Estimates for ideal, clean interfaces

Formula & Method & Remark & Result \\
\hline
Pnnm FeP2(101) on top of Cmc21 Gd3GaO6(110) & ML-r2SCAN+rVV10 & - & separation work 1.2 J m-2 \\
F-43m ZnS(111)A on top of P-3m1 Ge2Sb2Te5(0001) & ML-r2SCAN+rVV10 & - & separation work 0.3 J m-2 \\
Pm-3m TbZn(100) on top of P-421c Pd4Se(001) & ML-r2SCAN+rVV10 & - & separation work 4.3 J m-2 \\
P-4m2 CdZnTe2(001) [zincblende (100)] on Fm-3m SnF3(100) & ML-r2SCAN+rVV10 & - & separation work 0.5 J m-2 \\
Fm-3m Ir(110) on top of Cmcm CaAg(001) & ML-r2SCAN+rVV10 & - & separation work 3.2 J m-2 \\
Fd-3m LaRu2(111) on top of Fm-3m NaI(100) & ML-r2SCAN+rVV10 & this method failed a lab check: work of separation & separation work 0.6 J m-2 \\
Imm2 Cu2SnTe3(121) on top of P63/mmc V2AlC(0001) & ML-r2SCAN+rVV10 & - & separation work 2.8 J m-2 \\
P63/mmc Hf(10-10) on top of Pna21 CdP2(110) & ML-r2SCAN+rVV10 & this method failed a lab check: work of separation & separation work 2.5 J m-2 \\
Pnma Ru4Si3(001) on top of Pnna GeAsSe(001) & ML-r2SCAN+rVV10 & this method failed a lab check: work of separation & separation work 1 J m-2 \\
Fd-3m YNi2(110) on Pm-3m TmTl(110) & ML-r2SCAN+rVV10 & - & separation work 2.9 J m-2 \\
P3121 BeF2(10-10) on top of P63/mmc Na3Sb(0001) & ML-r2SCAN+rVV10 & - & separation work 0.7 J m-2 \\
P-3m1 MgAl2C2(0001) on top of Pnma LaScO3(100) & ML-r2SCAN+rVV10 & - & separation work 1.4 J m-2 \\
Pbcn W2C(101) on top of R-3m RbErO2(0001) & ML-r2SCAN+rVV10 & this method failed a lab check: work of separation & separation work 0.6 J m-2 \\
P4/mbm Hf3Ge2(111) on top of P-3m1 Nd2O2Se(01-11) & ML-r2SCAN+rVV10 & this method failed a lab check: work of separation & separation work 1.6 J m-2 \\
P-3m1 Co2AlSi2(0001) on top of P42/mnm TiO2(110) & ML-r2SCAN+rVV10 & this method failed a lab check: work of separation & separation work 1 J m-2 \\
Fm-3m HoS(100) on Fm-3m Ac(100) & ML-r2SCAN+rVV10 & - & separation work 1.5 J m-2 \\
P63/mmc Zr(10-10) on top of P-3m1 SrMg2Bi2(0001) & ML-r2SCAN+rVV10 & this method failed a lab check: work of separation & separation work 1.8 J m-2 \\
Fm-3m ThN(100) on top of Pnma PtSi(100) & ML-r2SCAN+rVV10 & - & separation work 3 J m-2 \\
Fd-3m ZnAl2O4(110) on top of I4mm Pb2ZrTiO6(100) [perovskite (110)] & ML-r2SCAN+rVV10 & - & separation work 3 J m-2 \\
Cu3Au(111)/IrO2(100) (rutile structure) & ML-r2SCAN+rVV10 & this method has passed no lab check, and failed one on pairs that react & ideal work of separation (W_sep) 2.3 J m-2 \\
I4/mmm TaNi2(112) on P6/mmm HfB2(10-11) & ML-r2SCAN+rVV10 & - & separation work 4.7 J m-2 \\
R3m MoS2(0001) on top of I4/mmm Sr2ZnN2(110) & ML-r2SCAN+rVV10 & - & separation work 0.5 J m-2 \\
P63/mmc Hf(0001) on top of F-43m SiC(110) & ML-r2SCAN+rVV10 & this method failed a lab check: work of separation & separation work 4.7 J m-2 \\
Fm-3m LaS(100) on I4/mmm WSi2(001) & ML-r2SCAN+rVV10 & - & separation work 2 J m-2 \\